Surrogate-model predictions for materials that may not exist (not simulated directly):

compound & method & electron barrier [eV] \\
\hline
TeO$_2$(100) (paratellurite structure) covered by W(110) & ML-r²SCAN+rVV10 with HSE06 band edges & 2.0 \\